Surrogate-model predictions

1. Re (0001) on LiGaO2 (010): estimated r2SCAN+rVV10 (remark: this method failed a lab check: a work of adhesion's change between two substrates) separation work 1.61 J/m2
2. I41md NbP (001)/P63/mmc TiSe (10-10) stack: estimated r2SCAN+rVV10 ideal work of separation (W_sep) 3.03 J/m2
3. F-43m BAs (111)A/P-3m1 TiS2 (0001) stack: estimated r2SCAN+rVV10 ideal work of separation (W_sep) 1.67 J/m2
4. I4/mmm SrGa4 (112)/Fm-3m TiC (100) stack: estimated r2SCAN+rVV10 ideal work of separation (W_sep) 1.63 J/m2
5. C2/m CuAl(001) on P-4m2 AlInAs2(100) [zincblende (110)]: estimated r2SCAN+rVV10 (remark: this method failed a lab check: work of separation) ideal work of separation (W_sep) 1.72 J/m2
6. La(001) on B2O3(01−11) (trigonal boria structure): estimated r2SCAN+rVV10 (remark: this method failed a lab check: a work of adhesion's change between two substrates) separation work 0.86 J/m2
7. P63/mcm Hf5Si3(0001) on F-43m BeTe(111)A: estimated r2SCAN+rVV10 (remark: this method failed a lab check: work of separation) ideal work of separation (W_sep) 2.74 J/m2
8. P63/mmc BaAgSb (0001)/P-3m1 BaMg2Sb2 (0001) stack: estimated r2SCAN+rVV10 ideal work of separation (W_sep) 0.95 J/m2
9. Al (001) on tetragonal zirconia-structured ZrO2 (001): estimated r2SCAN+rVV10 (remark: this method failed a lab check: a work of adhesion's change between two substrates) separation work 1.24 J/m2
10. Fd-3m MgCu2(100) on Pnma Ni2Si(001): estimated r2SCAN+rVV10 ideal work of separation (W_sep) 3.32 J/m2
11. R-3m YOF (0001)/P3121 BaZnO2 (10-10) stack: estimated r2SCAN+rVV10 ideal work of separation (W_sep) 0.89 J/m2
12. Fm-3m SrS (100)/Pa-3 PtAs2 (100) stack: estimated r2SCAN+rVV10 ideal work of separation (W_sep) 0.58 J/m2